BaMg5As4 (space group P-3m1), point defect As_i
functional: ML-HSE06
remark: further charges may be stable
transition level above valence band (0/-1): 0.77 eV